Estimated by a model fitted to DFT

{"compound": "4H-SiC", "space_group": "P63mc", "system": "Au on Si's site next to Pd on Si's site", "method": "ML-predicted HSE06", "pair binding energy for (Au_{Si}-Pd_{Si})⁰ from Au_{Si}⁰ + Pd_{Si}⁰ (> 0 is attractive) [eV]": 0.54}